# Properties predicted by machine learning for real and hypothetical materials

GdV3O9 (space group C2/c); ML-r2SCAN meta-GGA; shear modulus μ: 18.7 GPa
monoclinic VCu2S4 (space group C2/m, no. 12); ML-r2SCAN meta-GGA; K0: 64 GPa
trigonal Zn2Ag2HfSc (space group P3m1, no. 156); ML-r2SCAN meta-GGA; predicted energy band gap: 0.00 eV
junction between β-Al1.5In0.25Ga0.25O3 and β-In0.5Al0.5GaO3 (substrate: β-Al0.25In0.25Ga1.5O3(010)); an ML model of a dielectric-dependent hybrid with spin–orbit coupling (remark: this method failed a lab check); valence band step from β-Al0.5In0.5GaO3 to β-Al1.5In0.25Ga0.25O3: -0.38 eV
cubic MnZn3S4 (space group P-43m, no. 215); ML-HSE06 hybrid DFT; electronic part of the relative permittivity (εel): 5.13
monoclinic NiTcSi2 (space group C2, no. 5); ML-r2SCAN meta-GGA; predicted energy band gap: 0.00 eV
trigonal ordered Ba0.5Ca0.5SO4 (space group P-3m1, no. 164), V_O center, in the growth regime where the defect forms most readily; ML-r²SCAN with HSE06 band edges (remark: further charges may be stable); formation energy with the Fermi level at midgap: 0.98 eV
monoclinic Pt2Fe2Ca3As4 (space group C2/m, no. 12); ML-r2SCAN meta-GGA; formation energy per atom: -0.86 eV atom⁻¹